At the ML-DFT-r2SCAN level, an isolated Ga impurity in silicon (Si) (space group Im3̄m, No. 229) shows a heat of solution with respect to the pure elemental solute of 0.7 eV.

According to ML-DFT-HSE06, O₉Sb₃Y (space group C2, No. 5) has an optical permittivity ε_opt of 3.7.